Estimated by a model fitted to DFT

ML-estimated r2SCAN+rVV10 run on ThRh3(110) covered by ScNi2(110) finished: ideal work of separation = 4.47 J m⁻²